README: all listed values are machine-learned estimates of what the stated method would give and should not be cited as calculations or measurements. Some random noise has been added.

Estimated relaxed separation work (lower of the values for leaving the impurity on the film or on the substrate) for a layer of Au (111) on a substrate of TiN (110) with chlorine at 0.50 monolayer coverage sandwiched between them (remark: not checked against measurements) (ML-estimated r2SCAN): 0.1 J/m2.
For reference, the ML-estimated r2SCAN+rVV10 work of adhesion (energy per area to part the interface into relaxed surfaces, leaving the impurity where the energy is lower) for In (101) deposited over chlorine at a dose of 8.5e14 cm^-2 on HfC (001) (remark: this method has passed no lab check, and failed one on pairs that react) is 1.0 J/m2.
As for Sb on Ge's site next to interstitial B in diamond-cubic Ge (Fd-3m), the binding energy of the complex (neutral pair from neutral constituents, isolated defects minus complex) with ML-estimated HSE06 comes out at 0.62 eV.
For a single tantalum interstitial at the boundary between Ge (001) and a film of HfO₂ (remark: an idealized interface; a learned potential made the glass), ML-estimated r2SCAN gives the segregation energy (final minus initial energy as the dopant leaves the semiconductor interior for the best interface site) as about -5.97 eV.
Using ML-estimated r2SCAN+rVV10, we find that the relaxed film-substrate work of separation for Sb (0001)/NaCl (001) with 1.71 ML of sulfur between film and substrate (remark: this method failed a lab check: a work of adhesion's change between two substrates) is 0.5 J/m2.
ML-estimated r2SCAN+rVV10 | Cu (111) on MgF₂ (110) with carbon at an areal density of 5.1 nm^-2 where the two meet (remark: this method failed a lab check: a work of adhesion's change between two substrates) | relaxed work of separation (impurity left on the energetically preferred surface) | about 0.69 J/m2
[ML-estimated HSE06] The association energy (> 0 is attractive) for neutral pair from neutral constituents for P on Ge's site next to interstitial Li in diamond-cubic Ge (Fd-3m) is about 0.33 eV.
For a layer of Ag (111) on a substrate of Nb₂O₅ (111) with 1.00 ML of magnesium sandwiched between them (remark: this method failed a lab check: a work of adhesion's change between two substrates), the relaxed interfacial work of separation at the ML-estimated r2SCAN+rVV10 level of theory is about 2.3 J/m2.
In ML-estimated HSE06, the pair binding energy (energy released on pairing) for neutral pair from neutral constituents associated with In on Ge's site next to interstitial Nb in alpha-quartz GeO2 (P3121) is 6.11 eV.
Checked the ML-estimated HSE06 association energy for neutral pair from neutral constituents (positive if bound) for a pair made of a substitutional manganese impurity and a substitutional chromium impurity in diamond-cubic Ge and got about 2.1 eV.
As for the TaB₂ (AlB2 type)/Si (110) interface with a substitutional selenium atom (remark: an idealized interface), the interface segregation energy (referenced to the dopant inside the semiconductor, negative if the best interface site attracts it) with ML-estimated r2SCAN comes out at -2.9 eV.
Note that the ML-estimated r2SCAN separation energy per unit area (after relaxation, impurity kept on the side that minimizes the energy) for Cd (0001)/TiO2-terminated BaTiO₃ (001) with boron at 10.5 atoms per nm² between film and substrate (remark: not checked against measurements) is 1.1 J/m2.
